Q: What does ML-r2SCAN+rVV10 give for glassy silicon zinc gallium oxide (Zn/(Si+Zn+Ga) = 0.39, Ga/(Si+Zn+Ga) = 0.12) (remark: a learned potential made the glass)?
A: The formation energy per atom (E_form) is -2.41 eV/atom.

Q: What does ML-r2SCAN+rVV10 give for P63/mmc Ru(0001) on P3121 BaZnO2(10-12), fit 2 (remark: this method failed a lab check)?
A: The interfacial work of separation is 1.71 J/m2.

Q: What does ML-r2SCAN+rVV10 with HSE06 band edges give for the PtCoO2(0001)/cubic GeTe(111) interface (remark: this method failed a lab check)?
A: The electron barrier height is 0.12 eV.

Task: estimate the ML-r2SCAN result for amorphous Co86B14 (remark: a learned potential made the glass).
Answer: formation energy per atom (E_form) 0.07 eV/atom

Task: estimate the ML-HSE06 result for BaRaSrCaSb2O in P-1.
Answer: electronic dielectric constant 7.37

Task: estimate the ML-r2SCAN and r2SCAN+rVV10 result for RbSmZnSe3 in Cmcm, No. 63.
Answer: electronic dielectric constant 5.13

Q: What does ML-HSE06+SOC give for the Al0.4375In0.5625Sb/In0.25Al0.0625Ga0.6875As heterojunction grown on InP(001) (remark: this method failed a lab check)?
A: The valence-band edge of In0.5625Al0.4375Sb above that of In0.25Al0.0625Ga0.6875As is 0.78 eV.

Task: estimate the ML-r2SCAN result for Ac4SiO8 in Pnma, No. 62.
Answer: electronic dielectric constant 3.75

Task: estimate the ML-r2SCAN+rVV10 result for a PbSe(111)/Ag(111) junction (remark: this method failed a lab check).
Answer: interfacial work of separation 0.78 J/m2

Q: What does ML-r2SCAN give for a dilute Ag dopant in molybdenum in Im-3m, No. 229?
A: The enthalpy of solution from the pure element is 1.98 eV.

Q: What does ML-r2SCAN give for GaS3 in Pnma?
A: The heat of formation is -0.43 eV/atom.

Task: estimate the ML-r2SCAN+U result for Li6Ge2O7 in C2/c, No. 15.
Answer: elastic shear modulus 42.1 GPa